At the ML-HSE06 level, C26H22N4O6 (P-1) shows a predicted electronic band gap of 3.04 eV.